Sn4SeS5 in C2/m
functional: ML-r2SCAN+rVV10
E_f: -0.41 eV/atom

(PH2F2)(BF4) in P1, no. 1
functional: ML-r2SCAN+rVV10
E_f: -2.26 eV/atom

PbMg39O40 in P-1, no. 2
functional: ML-DFT-HSE06
E_f: -2.71 eV/atom

Sr2Ge5N8 in Pmn2_1, no. 31
functional: ML-DFT-PBEsol
E_f: -0.46 eV/atom

Tl3Ta3O10 in I4_1/amd, no. 141
functional: ML-DFT-r2SCAN
E_f: -2.33 eV/atom

Y6Ir5 in I4/mmm, no. 139
functional: ML-BEEF-vdW
E_f: -0.75 eV/atom

Mg3VSe4 in Pm-3m, no. 221
functional: ML-r2SCAN+rVV10
E_f: -1.37 eV/atom

C13H14N6O2 in P-1, no. 2
functional: ML-r2SCAN+rVV10
E_f: -0.09 eV/atom

Ga4GeAs2S in I-42m
functional: ML-HSE06+D3
E_f: -0.37 eV/atom

Rb2Y6Pd3Se13 in P21/c
functional: ML-DFT-r2SCAN
E_f: -1.65 eV/atom

MgMnAs2 in P2_1/m, no. 11
functional: ML-DFT-r2SCAN
E_f: -0.45 eV/atom

La2Pt3NbSn4 in P-4m2
functional: ML-DFT-r2SCAN
E_f: -0.83 eV/atom

Rb2BeZnH6 in C2/c, no. 15
functional: ML-DFT-r2SCAN
E_f: -0.22 eV/atom

Sc2MgO in R3m
functional: ML-DFT-r2SCAN
E_f: -1.59 eV/atom

NiTePd in Pnma, no. 62
functional: ML-DFT-PBEsol
E_f: -0.26 eV/atom

Rb5Nb3OF18 in I4cm, no. 108
functional: ML-DFT-r2SCAN
E_f: -3.35 eV/atom